These notes report only estimates from a machine-learned model of what the named methods would give, not calculations or measurements. Some random noise has been added.

Estimated HSE06 hybrid DFT | sodium occupying one Mo site and the Te_S substitutional defect in adjacent positions in the ML MoS2 lattice | neutral complex binding energy | 0.3 eV
Based on estimated HSE06 hybrid DFT, the binding energy (neutral defects, positive = bound) for Ni on Si's site next to interstitial Mn in 3C-SiC (F-43m) is estimated at 3.1 eV.
Evaluating the pair binding energy (energy of the isolated neutral defects minus that of the neutral pair) for the tantalum adatom next to substitutional phosphorus on the Se site in ML WSe2 with estimated HSE06 hybrid DFT gives 1.8 eV.
For reference, the estimated HSE06 hybrid DFT binding energy (> 0 is attractive) for neutral pair from neutral constituents for a Te vacancy adjacent to the Sc interstitial in zinc-blende cadmium telluride is 1.7 eV.
In the case of an aluminum–copper defect pair (Al_{i}–Cu_{i}) in rutile germania, the E_b (neutral pair from neutral constituents, positive = bound) from estimated HSE06 hybrid DFT is about -0.4 eV.
Estimated HSE06 hybrid DFT association energy (energy cost of separating the pair) for neutral defects for a vacancy–La defect pair (V_O–La_Sr) in tetragonal strontium titanate: 0.0 eV.
We consider the antimony-on-Se substitution immediately neighbouring the S_Se substitutional defect in ML WSe2, for which the estimated HSE06 hybrid DFT neutral-pair binding energy is 0.5 eV.
In this work, the binding energy (positive if they attract) (between neutral defects) for a defect pair of interstitial Pt and interstitial Ta in cubic calcium fluoride at the estimated HSE06 hybrid DFT level is 2.4 eV.
Our estimated HSE06 hybrid DFT estimate of the association energy (neutral pair from neutral constituents, energy cost of separating the pair) for Be on In's site next to S on As's site in CuAu-I ordered InGaAs2 (P-4m2, an ordered alloy) is about 1.3 eV.
The value we adopt for the estimated HSE06 hybrid DFT pairing energy (positive if bound) for neutral defects of Ca<sub>Ge</sub>–Nb<sub>i</sub> in rutile germanium dioxide is 5.6 eV.
At the estimated HSE06 hybrid DFT level, the pairing energy for neutral defects (positive means attraction) for a Co–Nb defect pair (Co_Sn–Nb_Sn) in rutile tin dioxide is about 2.6 eV.
The estimated HSE06 hybrid DFT result for the binding energy E_b (isolated defects minus complex) for neutral pair from neutral constituents of Ru on Sn's site next to interstitial Li in alpha-SnO (P4/nmm) is 2.3 eV.
Estimated E_bind (positive = bound) for neutral pair from neutral constituents for As at the S position adjacent to Pd in an interstitial position in 2H-WS2 (estimated HSE06 hybrid DFT): about 1.4 eV.
Entry for Bi on O's site next to N on O's site in MgO (Fm-3m): estimated HSE06 hybrid DFT association energy (energy released on pairing) for neutral defects = about 0.6 eV.
The estimated HSE06 hybrid DFT data give the pair binding energy (> 0 is attractive) for neutral defects for the F–O complex (F_i–O_i) in tetragonal HfSiO4 (#141) as 1.26 eV.
For the antimony-carbon pair ($\mathrm{Sb_{O}}$–$\mathrm{C_{i}}$) in alpha-alumina (R$\bar{3}$c), we find the estimated HSE06 hybrid DFT E$_{b}$ (neutral defects, positive = bound) to be 3.8 eV.
